Crystal & Space group & Theory & Result \\
\hline
La3 Si1 & Pnma & ML-DFT-r2SCAN & total magnetic moment per atom 0.151 μB/atom \\
Au2 Ba6 Co1 Mo3 O6 & P-3m1 & ML-DFT-r2SCAN & E_coh per atom 5.03 eV atom⁻¹ \\
TlBS2 & R-3m & ML-DFT-r2SCAN & single-crystal elastic constant C13 16 GPa \\
(100) Gd2 O5 Ti1 surface & Pnma & ML-DFT-r2SCAN & estimated surface band gap 3.38 eV \\
SeSr3S4 & Cmmm & ML-r2SCAN+rVV10 shifted to the HSE06 gap & refractive-index anisotropy at 589 nm 0.36 \\
Ba1 Ir1 P1 & P63/mmc & ML-DFT-r2SCAN & vibrational Helmholtz energy A_vib at 298 K -37 meV/atom \\
As7 Cu1 Ga10 In1 Pt42 Sr14 & R-3m & ML-DFT-r2SCAN & reflectance (λ = 633 nm) 54.7 % \\
B3 Hf2 & Cmcm & ML-DFT-r2SCAN & lowest plasmon energy 21.8 eV \\